ML-r2SCAN+rVV10 with HSE06 band edges predicts that hydrogen in an interstitial position in ordered Mg₀.₄Cd₀.₂Zn₀.₄S in Pm (at the allowed chemical potentials that minimize its formation energy) (remark: further charges may be stable) has an energy of formation for net charge -1 with the electron chemical potential at the VBM of 4.15 eV.
ML-r2SCAN+rVV10 with HSE06 band edges gives Se on Sc's site in Sc2Se2S in Pnma (in the growth that favours it most) (remark: further charges may be stable) an energy of formation for net charge -1 with the electron chemical potential at the VBM of 2.58 eV.